# Machine-learning estimates for real and hypothetical materials (not calculations)

Compound & System & Theory & Remark & Result \\
\hline
β-W & isolated Ru impurity & ML-r²SCAN & - & solution enthalpy referenced to the pure solute element 0.11 eV \\
1L WS2/a-Ga0.8Sc0.2O1.09N0.27 interface & - & ML-r2SCAN with hybrid band edges & a learned potential made the glass; this method failed a lab check & barrier height for electrons going from WS2 to Ga0.8Sc0.2O1.09N0.27 0.37 eV \\